Estimated by a model fitted to DFT

HfZrO4 (Pc), C on the O sublattice directly beside substitutional In on the Hf site, an ordered alloy / ML-HSE06 / energy gain upon C_O(+4) + In_Hf(-1) → C_O–In_Hf(+3) 1.35 eV